Estimates for ideal, clean interfaces

compound; theory; remark; work of separation (WoS) [J/m2]
monoclinic Y2Si2O7 (010) covered by tetragonal NbPd3 (101); estimated r²SCAN+rVV10; this method failed a lab check: work of separation; 2.2
cubic BeS (111)B covered by A15 W (111); estimated r²SCAN+rVV10; this method failed a lab check: work of separation; 2.87
orthorhombic ZrGe2 (010) covered by cubic PtSn2 (111); estimated r²SCAN+rVV10; -; 1.84
P21/m ZrSe3(101) on Cmce LaOS(110); estimated r²SCAN+rVV10; -; 0.6
corundum-type Mg4Nb2O9 (0001) covered by MAX-phase Zr2InN (0001); estimated r²SCAN+rVV10; this method failed a lab check: work of separation; 0.84
P63/mmc Ta4AlC3(0001) on Pnma NdRhO3(100); estimated r²SCAN+rVV10; this method failed a lab check: work of separation; 5.06
I4/mcm Mo5Si3(101) on R3m MoS2(0001); estimated r²SCAN+rVV10; this method failed a lab check: work of separation; 1.19
monoclinic Ga2Se3 (010) covered by orthorhombic perovskite BaTiO3 (010); estimated r²SCAN+rVV10; -; 1.08